Neither calculated nor measured, every value below is a machine-learned model's estimate of what the named method would find. Some random noise has been added.

For the pair binding energy for neutral defects (energy released on pairing) for the (B_i–Au_i) defect complex in GaSb-I, the ML-hybrid DFT (HSE06) value is about 1.6 eV.
As for Mg on the Si sublattice at an interface site in the Ni₂Ga₃ (relaxed from COD 7221118)/Si(001) stack (remark: an idealized interface), the best-site segregation energy (interface minus semiconductor interior) with ML-DFT (r2SCAN) comes out at -2.5 eV.
The ML-DFT (r2SCAN) prediction for the film-substrate work of separation (including relaxation, with the impurity remaining on the surface where it is more stable) of Sc(0001) bonded to TaN-terminated Ta₂N(11-21) with 5.9 F atoms per square nanometre in between (remark: not checked against measurements) is 2.5 J m⁻².
For the N4V complex in diamond cubic Si after capturing a single Hf interstitial, the trapping energy (energy released when the neutral cluster binds one more neutral interstitial) expected from ML-hybrid DFT (HSE06) is 1.1 eV.
Going by ML-DFT (r2SCAN), the work of adhesion (energy per area to part the interface into relaxed surfaces, leaving the impurity where the energy is lower) for the Hf(0001)/Ta₂C(01-11) interface with F impurities at 4.8e14 cm⁻² (remark: not checked against measurements) should be 1.8 J m⁻².
Result for a Pd_{i}-O_{i} pair in diamond cubic Si, ML-hybrid DFT (HSE06) level, pairing energy (neutral pair from neutral constituents, > 0 is attractive): 0.5 eV.
As for one O atom in an interstitial position sitting between the Ni₂Si film and the SiGe(110) surface (remark: an idealized interface), the segregation energy per dopant atom with ML-DFT (r2SCAN) comes out at about -0.86 eV.
Method: ML-hybrid DFT (HSE06); property: complex binding energy (energy cost of separating the pair) for neutral defects; structure: Co on Ge's site next to interstitial Nb in zinc-blende SiGe (F-43m, an ordered alloy); value: 2.12 eV.
For the binding energy (positive if they attract) (between neutral defects) of Br on O's site next to interstitial Au in rutile TiO2 (P42/mnm), ML-hybrid DFT (HSE06) yields 1.1 eV.
